Machine-learning estimates, not calculations

[estimated HSE06 hybrid DFT] sapphire (alumina), P_{O}–Mg_{Al} center: binding energy (positive if they attract) (Mg_Al(0) + P_O(+5) → Mg_Al–P_O(+5)) = 2.61 eV
[ML-estimated HSE06 hybrid DFT] indium phosphide (InP), Coᵢ–Ga_{In} center: binding energy (positive if they attract) (Fermi level at the valence band's top) = 0.12 eV
[surrogate HSE06 hybrid DFT] BAs in F-43m, Mn migration by the interstitial mechanism, zinc-blende, charge +1: migration barrier = 1.34 eV
[ML-estimated HSE06 hybrid DFT] fluorite-type calcium fluoride in Fm-3m, #225, migration of the lutetium interstitial, q = +3: migration barrier = 2.88 eV
[surrogate HSE06 hybrid DFT] monoclinic ordered Hf₀.₅Zr₀.₅O₂ in Pc, #7, P_{Zr}–Fe_{Zr} center, an ordered alloy: binding energy (positive if they attract) (between neutral defects) = 3.86 eV
[ML-estimated HSE06 hybrid DFT] wurtzite BeO in P63mc, Ag on Be's site next to B on Be's site: binding energy (positive if they attract) (Ag_Be(-1) + B_Be(+1) → Ag_Be–B_Be(0)) = 1.08 eV
[surrogate HSE06 hybrid DFT] aluminum nitride (AlN), W_{Al}–Hf_{Al} center (remark: shallow levels aren't counted): transition level below conduction band (-1/-2) = 0.23 eV
[surrogate HSE06 hybrid DFT] baddeleyite-type hafnium oxide, Lu_{Hf}–Al_{Hf} center: binding energy (positive if they attract) (Al_Hf(0) + Lu_Hf(0) → Al_Hf–Lu_Hf(0)) = 1.52 eV
[ML-predicted HSE06 hybrid DFT] zinc-blende Si₀.₅Ge₀.₅, Va_{Ge}–S_{Si} center, an ordered alloy: binding energy (positive if they attract) (S_Si(+1) + v_Ge(-1) → S_Si–v_Ge(0)) = 2.39 eV
[ML-predicted HSE06 hybrid DFT] 4H-SiC in P63mc, F on C's site next to S on C's site (remark: shallow levels aren't counted): transition level above valence band (+1/0) = 2.76 eV
[ML-HSE06 hybrid DFT] CuAu-I ordered In₀.₅Ga₀.₅As, Ta_{Ga}–La_{In} center, an ordered alloy (remark: shallow levels aren't counted): transition level above valence band (+1/0) = 0.62 eV
[estimated HSE06 hybrid DFT] tetragonal SrTiO3 in I4/mcm, Ga on O's site next to interstitial Cu: binding energy (positive if they attract) (Ga_O(+5) + Cu_i(+2) → Ga_O–Cu_i(+7)) = -0.28 eV
[surrogate HSE06 hybrid DFT] gallium nitride (GaN), B_{Ga}–B_{Ga} center (remark: shallow levels aren't counted): transition level above valence band (+1/0) = 0.6 eV
[estimated r2SCAN meta-GGA] rhombohedral yttrium oxyfluoride in R-3m, #166, migration of the antimony interstitial, q = +3: migration barrier = 1.94 eV
[surrogate HSE06 hybrid DFT] monoclinic zirconia in P2₁/c, #14, W_{Zr}–N_{O} center (remark: shallow levels aren't counted): transition level above valence band (0/-1) = 4.05 eV
[estimated r2SCAN meta-GGA] tetragonal tin monoxide in P4/nmm, #129, migration of the vanadium interstitial, q = +2: migration barrier = 0.92 eV
[ML-HSE06 hybrid DFT] magnesium oxide (MgO), Naᵢ–Crᵢ center (remark: shallow levels aren't counted): transition level above valence band (+2/+1) = 4.49 eV
[ML-HSE06 hybrid DFT] β-gallium oxide, Niᵢ–Cuᵢ center: binding energy (positive if they attract) (Cu_i(+1) + Ni_i(+1) → Cu_i–Ni_i(+2)) = -0.13 eV
[ML-estimated HSE06 hybrid DFT] Y2O3 in Ia-3, Mn migration by the interstitial mechanism, bixbyite, charge +4: migration barrier = 1.69 eV
[estimated HSE06 hybrid DFT] hexagonal lanthanum oxide in P-3m1, #164, Va_{La}–Be_{La} center (remark: shallow levels aren't counted): transition level above valence band (-1/-2) = 1.44 eV
[ML-predicted HSE06 hybrid DFT] zinc oxide (ZnO), oxygen-vacancy-assisted migration of oxygen-site silicon, q = 0: migration barrier = 2.32 eV
[surrogate HSE06 hybrid DFT] bixbyite indium oxide, Clᵢ–N_{O} center: binding energy (positive if they attract) (N_O(+4) + Cl_i(+1) → N_O–Cl_i(+5)) = -1.24 eV
[estimated HSE06 hybrid DFT] 2H-molybdenum disulfide, Beᵢ–Li_{Mo} center: binding energy (positive if they attract) (Li_Mo(-2) + Be_i(+2) → Li_Mo–Be_i(0)) = 2.68 eV
[ML-HSE06 hybrid DFT] C in Fd-3m, vacancy of C next to interstitial Na: binding energy (positive if they attract) (v_C(0) + Na_i(+1) → v_C–Na_i(+1)) = 2.85 eV